ML-r2SCAN+rVV10 with HSE06 band edges predicts that monolayer WSe2 on Ti(10-11) (remark: this method failed a lab check) has an electron barrier of 0.78 eV.
ML-r2SCAN+rVV10 with HSE06 band edges predicts that Au (110)/monolayer WSSe (Se side down) (remark: this method failed a lab check) has an electron barrier of 0.90 eV.
ML-r2SCAN+rVV10 with HSE06 band edges gives Ru (11-20)/monolayer PdSe2 (remark: this method failed a lab check) an electron barrier of 1.23 eV.
ML-r2SCAN+rVV10 with HSE06 band edges predicts that RhTe2/monolayer ZrSe2 (remark: this method failed a lab check) has an electron barrier of 0.27 eV.
ML-r2SCAN+rVV10 with HSE06 band edges predicts that NbSe2/monolayer α-In2Se3 (octahedral In down) (remark: this method failed a lab check) has an electron barrier of 0.34 eV.
ML-r2SCAN+rVV10 with HSE06 band edges predicts that Ga (010)/monolayer WSi2N4 (remark: this method failed a lab check) has an electron barrier of 1.43 eV.
ML-r2SCAN+rVV10 with HSE06 band edges predicts that monolayer PtSe2 on VN(100) (remark: this method failed a lab check) has an electron barrier of 0.52 eV.
ML-r2SCAN+rVV10 with HSE06 band edges gives Pd (111)/monolayer MoSe2 (remark: this method failed a lab check) an electron barrier of 1.01 eV.
ML-r2SCAN+rVV10 with HSE06 band edges predicts that monolayer phosphorene on VS2 (remark: this method failed a lab check) has an electron barrier of 1.28 eV.
ML-r2SCAN+rVV10 with HSE06 band edges predicts that monolayer PtSe2 on Ag(111) (remark: this method failed a lab check) has an electron barrier of 0.73 eV.
ML-r2SCAN+rVV10 with HSE06 band edges predicts that Pd (100)/monolayer Sb2Te3 (remark: this method failed a lab check) has an electron barrier of 0.03 eV.
ML-r2SCAN+rVV10 with HSE06 band edges predicts that Cr (110)/monolayer phosphorene (remark: this method failed a lab check) has an electron barrier of 0.63 eV.
ML-r2SCAN+rVV10 with HSE06 band edges gives monolayer BiOI on As(0001) (remark: this method failed a lab check) an electron barrier of -0.18 eV.
ML-r2SCAN+rVV10 with HSE06 band edges predicts that monolayer ZrNCl on AuAl2(111) (remark: this method failed a lab check) has an electron barrier of 0.11 eV.
ML-r2SCAN+rVV10 with HSE06 band edges gives Ta2Se/monolayer MoSSe (Se side down) (remark: this method failed a lab check) an electron barrier of 0.41 eV.
ML-r2SCAN+rVV10 with HSE06 band edges predicts that Ni (100)/monolayer ZrS3 (remark: this method failed a lab check) has an electron barrier of 0.21 eV.
ML-r2SCAN+rVV10 with HSE06 band edges gives NiSi2 (111)/monolayer GeSe (remark: this method failed a lab check) an electron barrier of 1.02 eV.
ML-r2SCAN+rVV10 with HSE06 band edges predicts that Re (10-10)/monolayer GaS (remark: this method failed a lab check) has an electron barrier of 0.89 eV.
ML-r2SCAN+rVV10 with HSE06 band edges gives NbN (100)/monolayer WSe2 (remark: this method failed a lab check) an electron barrier of 0.32 eV.
ML-r2SCAN+rVV10 with HSE06 band edges predicts that Ni (100)/monolayer GaTe (remark: this method failed a lab check) has an electron barrier of 0.76 eV.
ML-r2SCAN+rVV10 with HSE06 band edges predicts that monolayer α-In2Se3 (octahedral In down) on Al(100) (remark: this method failed a lab check) has an electron barrier of -0.01 eV.
ML-r2SCAN+rVV10 with HSE06 band edges gives monolayer BiOCl on CoSi2(111) (remark: this method failed a lab check) an electron barrier of 0.24 eV.
ML-r2SCAN+rVV10 with HSE06 band edges gives monolayer SnS on Zn(0001) (remark: this method failed a lab check) an electron barrier of 0.89 eV.
ML-r2SCAN+rVV10 with HSE06 band edges predicts that NiTe2/monolayer InSe (remark: this method failed a lab check) has an electron barrier of 0.55 eV.